Machine-learning estimates, not calculations

We ran ML-predicted DFT-HSE06 on the Na-Si pair (Na_{i}–Si_{i}) in c-Si and found that its E_bind for Na_{i}^{+1} + Si_{i}^{+2} → (Na_{i}-Si_{i})^{+3} (positive = bound) is -0.43 eV.
When the Be-Zr pair (Be_{Hf}–Zr_{Hf}) in ferroelectric orthorhombic HfO2 is calculated with ML-predicted DFT-HSE06, the E_bind for neutral pair from neutral constituents (positive = bound) is 0.19 eV.
We ran ML-DFT-HSE06 on the Re-W pair (Re_{Ga}–W_{Ga}) in zinc-blende AsGa and found that its E_bind for Fermi energy at the valence band edge (positive = bound) is -0.68 eV.
We ran estimated DFT-HSE06 on the Na-K pair (Na_{Si}–K_{i}) in α-quartz O2Si and found that its E_bind for Na_{Si}^{-2} + K_{i}^{+1} → (Na_{Si}-K_{i})^{-1} (positive = bound) is 3.12 eV.
We ran surrogate DFT-HSE06 on the As-Ga pair (As_{O}–Ga_{Al}) in alpha-Al2O3 and found that its E_bind for As_{O}^{0} + Ga_{Al}^{0} → (As_{O}-Ga_{Al})^{0} (positive = bound) is 0.34 eV.
We ran ML-estimated DFT-HSE06 on the B-Mo pair (B_{Al}–Mo_{Al}) in wurtzite AlN and found that its E_bind for B_{Al}^{0} + Mo_{Al}^{+3} → (B_{Al}-Mo_{Al})^{+3} (positive = bound) is 0.34 eV.
When Ti on Si's site next to interstitial Mn in β-Si3N4 (space group P63/m) is calculated with surrogate DFT-HSE06, the E_bind for Fermi energy at the conduction band edge (positive = bound) is 0.23 eV.
When the Hf-Nb pair (Hf_{W}–Nb_{W}) in 2H-Se2W is calculated with ML-predicted DFT-HSE06, the E_bind for Hf_{W}^{0} + Nb_{W}^{-1} + h⁺ → (Hf_{W}-Nb_{W})^{0} (positive = bound) is 0.1 eV.